According to ML-r²SCAN, the (110) surface plane of Zn3In3Co2Rh16 in Cmme has a work function of 4.60 eV. According to ML-r²SCAN, the (131) surface plane of MgPd4Ag in C2/m has a work function of 4.66 eV. According to ML-r²SCAN, the (100) surface plane of Hf2Ti9Cu2C7 in P-42m has a work function of 3.82 eV. At the ML-r²SCAN+rVV10 level, the (331) surface plane of Tm6Ni16Si7 in Fm-3m shows a work function of 3.87 eV. According to ML-r²SCAN+rVV10, the (110) surface plane of AgCdSb in F-43m has a work function of 4.51 eV. According to ML-r²SCAN, the (0001) surface of Zn2Ga4Cu12NiW in P-3m1 has a work function of 4.61 eV. According to ML-r²SCAN, the (113) surface plane of BaFeIn6 in P4/mmm has a work function of 3.79 eV. According to ML-r²SCAN+rVV10, the (001) surface plane of Zr6PaTlSe9O4 in P2/m has a work function of 3.83 eV. According to ML-r²SCAN+rVV10, the (01-11) surface plane of CsSn6Te8 in P-3 has a work function of 4.47 eV. According to ML-r²SCAN+rVV10, the (111) surface of Y6RhS4 in Cmcm has a work function of 2.97 eV. According to ML-r²SCAN, the (001) surface of Ti2Al5Fe in Cmmm has a work function of 4.27 eV. According to ML-r²SCAN, the (0001) surface of MoPb2 in P6222 has a work function of 3.94 eV. At the ML-r²SCAN level, the (001) surface plane of Ti2Co2Pt in Cmcm shows a work function of 4.45 eV. According to ML-vdW-DF-cx, the (01-11) surface plane of SnTe2 in P-3m1 has a work function of 5.09 eV. At the ML-r²SCAN+rVV10 level, the (0001) surface plane of Y2Ti in P6/mmm shows a work function of 3.20 eV. At the ML-r²SCAN level, the (101) surface plane of Ni2PtSi6 in Immm shows a work function of 4.83 eV.